Surrogate-model predictions

When CoPt (101) [P4/mmm]/YSi2 (11-20) [P6/mmm] is calculated with surrogate r²SCAN+rVV10, the work of separation is 3.12 J m-2.

When a Sn (100) coating on Si-terminated A15-structured Mo3Si (110) is calculated with surrogate r²SCAN+rVV10 (remark: this method has passed no lab check, and failed one on pairs that react), the work of separation is 1.48 J m-2.

When V5Si3 (100) [I4/mcm]/KAs (001) [P2_12_12_1] is calculated with surrogate r²SCAN+rVV10 (remark: this method failed a lab check: work of separation), the work of separation is 1.4 J m-2.

We ran surrogate r²SCAN+rVV10 on Fm-3m Ir(111) on Fm-3m ScS(100) and found that its work of separation is 2.94 J m-2.